According to ML-r2SCAN+rVV10 with HSE06 band edges, Mo(110) bonded to wurtzite-type AlN(11−20) has an n-type barrier height of 2.7 eV.

At the ML-r2SCAN+rVV10 with HSE06 band edges level, TiN(001) bonded to HfO₂(001) (baddeleyite type) shows an n-type barrier height of 1.2 eV.

At the ML-r2SCAN+rVV10 with HSE06 band edges level, Cd(0001) on NaF(110) (rock salt structure) shows an n-type barrier height of 3.2 eV.

According to ML-r2SCAN+rVV10 with HSE06 band edges, Rh(001) bonded to Al₂O₃(0001) (corundum type) has an n-type barrier height of 5.4 eV.

According to ML-r2SCAN+rVV10 with HSE06 band edges, Ag(001) bonded to wurtzite-type AlN(11−20) has an n-type barrier height of 3.0 eV.

According to ML-r2SCAN+rVV10 with HSE06 band edges, Sb(0001) on SnO(001) (litharge structure) has an n-type barrier height of -0.1 eV.

At the ML-r2SCAN+rVV10 with HSE06 band edges level, TiN(001) bonded to scheelite-type CaMoO₄(112) shows an n-type barrier height of 0.3 eV.

According to ML-r2SCAN+rVV10 with HSE06 band edges, RuAl(110) bonded to B-type pentoxide-type Ta₂O₅(100) has an n-type barrier height of 1.0 eV.

According to ML-r2SCAN+rVV10 with HSE06 band edges, Ag(111) on YF3(010) (β-YF3 structure) has an n-type barrier height of 3.8 eV.

At the ML-r2SCAN+rVV10 with HSE06 band edges level, K(110) on Ga2O3(100) (β-gallia structure) shows an n-type barrier height of -0.3 eV.

According to ML-r2SCAN+rVV10 with HSE06 band edges, Au(111) bonded to wolframite-type ZnWO₄(010) has an n-type barrier height of 1.3 eV.

At the ML-r2SCAN+rVV10 with HSE06 band edges level, Ag(111) bonded to fluorite-type CeO₂(111) shows an n-type barrier height of 0.8 eV.

At the ML-r2SCAN+rVV10 with HSE06 band edges level, Zn(0001) on YAlO3(010) (orthorhombic perovskite structure) shows an n-type barrier height of 3.5 eV.

According to ML-r2SCAN+rVV10 with HSE06 band edges, Ag(111) bonded to GeO₂(0001) (quartz type) has an n-type barrier height of 0.3 eV.

At the ML-r2SCAN+rVV10 with HSE06 band edges level, CuZn(110) on Zr-ended SrZrO3(010) (orthorhombic perovskite structure) shows an n-type barrier height of 2.1 eV.

At the ML-r2SCAN+rVV10 with HSE06 band edges level, Ni(001) bonded to scheelite-type LiYF₄(112) shows an n-type barrier height of 4.1 eV.